Q: What does ML-r2SCAN with HSE06's shift give for non-crystalline TiO2–HfO2–ZrO2 (70 mol% TiO2, 22 mol% HfO2, 8 mol% ZrO2) (remark: a learned potential made the glass; this method failed a lab check)?
A: The predicted band gap energy by the Tauc method is 4.11 eV.

Task: estimate the ML-r2SCAN with HSE06's shift result for non-crystalline As47P7Se46 (at.%) (remark: a learned potential made the glass; this method failed a lab check).
Answer: predicted band gap energy by the Tauc method 1.34 eV

Q: What does ML-r2SCAN with HSE06's shift give for non-crystalline (Ta2O5)0.512(HfO2)0.425(Nb2O5)0.063 (remark: a learned potential made the glass; this method failed a lab check)?
A: The predicted band gap energy by the Tauc method is 4.60 eV.

Q: What does ML-r2SCAN with HSE06's shift give for amorphous Si71Ni17Mo12 oxide (remark: a learned potential made the glass; this method failed a lab check)?
A: The predicted band gap energy by the Tauc method is 4.54 eV.